# ML estimates for real and hypothetical materials (not simulated directly)

Ba25Pd2Rh10Au3 [Cmmm, No. 65] was studied in ML-r2SCAN, where its unscreened Drude plasma energy equals 1.69 eV. strontium monosilicide (SrSi) [Cmcm, No. 63] was studied in ML-r2SCAN, where its unscreened Drude plasma energy equals 2.29 eV. Y8In21CoSi6 [Fm-3m, No. 225] was studied in ML-r2SCAN, where its unscreened Drude plasma energy equals 2.64 eV. Within ML-r2SCAN, Ca2Rh2GaAl3 [Cm, No. 8] is found to have an unscreened Drude plasma energy of 4.60 eV. PdAg7Al5 [Imm2, No. 44] was studied in ML-r2SCAN, where its unscreened Drude plasma energy equals 4.85 eV. Within ML-r2SCAN, LaCu2As2 [P-3m1, No. 164] is found to have an unscreened Drude plasma energy of 4.08 eV. SrNiSnAl2 [P-1, No. 2] was studied in ML-r2SCAN, where its unscreened Drude plasma energy equals 3.71 eV. Within ML-r2SCAN, Ir2B [Fm-3m] is found to have an unscreened Drude plasma energy of 8.94 eV. Sc2PtSi [Amm2, No. 38] was studied in ML-r2SCAN, where its unscreened Drude plasma energy equals 3.67 eV. Within ML-r2SCAN, Ca3AgSi3 [C2/m, No. 12] is found to have an unscreened Drude plasma energy of 2.51 eV. Within ML-r²SCAN+rVV10, PrSiBi2 [P4/nmm, No. 129] is found to have an unscreened Drude plasma energy of 4.99 eV. Within ML-r2SCAN, Ca2ScIn9 [P4/mmm, No. 123] is found to have an unscreened Drude plasma energy of 6.05 eV. Within ML-r2SCAN, Zr4Ti2Sn2B [P1, No. 1] is found to have an unscreened Drude plasma energy of 1.90 eV. Within ML-r2SCAN, HfZrCu [P4/mmm, No. 123] is found to have an unscreened Drude plasma energy of 3.37 eV. Mg2MnSi2 [P4/mbm] was studied in ML-r2SCAN, where its unscreened Drude plasma energy equals 3.35 eV. Within ML-r2SCAN, Sr2Pt4PdSi3 [P-4m2, No. 115] is found to have an unscreened Drude plasma energy of 4.47 eV. Within ML-r2SCAN, Cu8Ge2Pt [Immm, No. 71] is found to have an unscreened Drude plasma energy of 5.76 eV. Within ML-r2SCAN, Y3Ir7Pd2 [R-3m, No. 166] is found to have an unscreened Drude plasma energy of 3.11 eV. Within ML-r2SCAN, Ba3Cr6Cu2NiPt6 [R3] is found to have an unscreened Drude plasma energy of 1.91 eV. Within ML-r2SCAN, BaGaRe5BiPd2 [P-1] is found to have an unscreened Drude plasma energy of 2.75 eV. Within ML-r2SCAN, NaY3Si2Pd2Pt5 [I4/mmm, No. 139] is found to have an unscreened Drude plasma energy of 3.42 eV. Within ML-r2SCAN, Sc2PtCu3Al4 [P-4m2] is found to have an unscreened Drude plasma energy of 5.21 eV. Gd16O15 [R-3m] was studied in ML-r2SCAN, where its unscreened Drude plasma energy equals 2.39 eV. Mg5PtIn4 [P4/mmm, No. 123] was studied in ML-r2SCAN, where its unscreened Drude plasma energy equals 7.87 eV.